trigonal MgI2 (0001)/cubic BP (110) interface
functional: ML-r²SCAN+rVV10
remark: this method failed a lab check
work of separation: 0.2 J/m²